Formula	Space group	Theory	Remark	Result
a-TaO₁.₄₁N₀.₇₂₆	-	ML-HSE	a learned potential made the glass	predicted band gap Eg including band-tail states 3.16 eV
PbBi(OH)Mo₂·2H₂O	Cm	ML-optB86b-vdW	-	formation energy -0.77 eV atom⁻¹